Surrogate-model predictions

When the gallium–germanium complex (Ga_Zn–Ge_Zn) in wurtzite ZnO is calculated with ML-HSE, the association energy ((Ga_Zn–Ge_Zn) (q = +1) formed from Ga_Zn (q = +1) + Ge_Zn (q = 0), positive = bound) is -0.02 eV.
We ran ML-predicted HSE on the phosphorus–copper complex (P_Si–Cuᵢ) in 4H-SiC and found that its association energy (neutral defects, positive = bound) is 1.35 eV.
We ran ML-HSE on Ba on Hf's site next to P on O's site in monoclinic HfO2 (P21/c) and found that its association energy (Fermi level at the host's own trapped hole's level, positive = bound) is 1.23 eV.
We ran surrogate HSE on the magnesium–yttrium complex (Mg_Ca–Y_Ca) in Ca1 F2 (Fm-3m, no. 225) and found that its association energy ((Mg_Ca–Y_Ca) (q = +1) formed from Mg_Ca (q = 0) + Y_Ca (q = +1), positive = bound) is 0.16 eV.
When antimony hopping between interstitial positions in anatase TiO₂ (+3 charge state) is calculated with ML-predicted r²SCAN, the migration barrier is 1.49 eV.
We ran ML-predicted HSE on interstitial Ni next to interstitial vanadium (V, which isn't a vacancy) in diamond cubic Si (Fd-3m) and found that its association energy ((Niᵢ–vanadiumᵢ) (q = 0) formed from Niᵢ (q = 0) + vanadiumᵢ (q = 0), positive = bound) is 0.42 eV.
We ran ML-HSE on the manganese–sodium complex (Mn_Ga–Naᵢ) in Ga1 In1 O4 Zn1 (P2/m, no. 10) (an ordered alloy) and found that its association energy ((Mn_Ga–Naᵢ) (q = +1) formed from Mn_Ga (q = 0) + Naᵢ (q = +1), positive = bound) is 0.11 eV.
We ran ML-estimated HSE on the fluorine–germanium complex (F_O–Ge_Al) in theta-Al₂O₃ and found that its association energy (neutral defects, positive = bound) is 3.29 eV.